1. Hf4AlPd (No. 123): ML-r2SCAN Drude plasma frequency 3.70 eV
2. Li6V3Ag6Se4S12 (Pmn21): ML-DD-r²SCANH with spin-orbit coupling estimated E_gap 1.11 eV
3. F-43m NbRuSb(110) on Fm-3m ZrO2(111): ML-r²SCAN+rVV10 with HSE06 band edges VBO (NbRuSb relative to ZrO2) 3.32 eV
4. P21/c As2Se3(010) on R-3 CaMgC2O6(10-14): ML-r²SCAN+rVV10 (remark: this method failed a lab check) W_sep 0.28 J/m2
5. NdAlGeO5 (Pbam): ML-HSE06 (remark: 4f levels left out) estimated E_gap 5.55 eV
6. Sc2RhPt (No. 123), (111) face: ML-r2SCAN surface energy 1.47 J/m2
7. NaHoS2(0001)/tetragonal GeO2(100): ML-r²SCAN+rVV10 (remark: this method failed a lab check) W_sep 0.36 J/m2
8. La3Lu/amorphous Al2O3, with 7 O/nm² at the interface: ML-r2SCAN (remark: a learned potential made the glass) rigid work of separation 2.99 J/m2
9. Ir3Y/amorphous HfO2, with 2 O/nm² at the interface: ML-r2SCAN (remark: a learned potential made the glass) rigid work of separation 3.40 J/m2
10. fcc rhodium, isolated S solute atom: ML-r2SCAN impurity solution energy relative to its pure element 1.07 eV
11. (SiO2)0.796(MgO)0.184(Nb2O5)0.02 glass: ML-r²SCAN with HSE06's shift (remark: a learned potential made the glass; this method failed a lab check) estimated Tauc gap 5.07 eV
12. Ta2Pt3 (No. 164), (01-13) face: ML-r2SCAN electron work function 4.65 eV